ML-r²SCAN, quasi-harmonic to first order gives ordered HfSn0.125Si0.875 (P-1) an average linear CTE at 300 K (r2SCAN) of 7.9 ppm/K. ML-r2SCAN predicts that La4Zn2Te8Ru2O3 (P-1) has a mean linear CTE at 300 K of 11.9 ppm/K. ML-r²SCAN+rVV10, quasi-harmonic to first order predicts that La5CSe4 (I4) has an average linear CTE at 300 K (r2SCAN) of 10.3 ppm/K. ML-r²SCAN+rVV10, quasi-harmonic to first order gives Al2Te2Se (Imm2) an average linear CTE at 300 K (r2SCAN) of 8.7 ppm/K. ML-r²SCAN+rVV10 gives Ga2BaF2 (P1) a mean linear CTE at 300 K of 16.3 ppm/K. ML-r²SCAN+rVV10, quasi-harmonic to first order gives SnTm2S4 (Fd-3m) an average linear CTE at 300 K (r2SCAN) of 6.6 ppm/K. ML-r²SCAN, quasi-harmonic to first order gives MoNbN (P4/nmm) an average linear CTE at 300 K (r2SCAN) of 5.5 ppm/K. ML-r²SCAN, quasi-harmonic to first order gives Ca2LiNS (P4/mmm) an average linear CTE at 300 K (r2SCAN) of 15.2 ppm/K.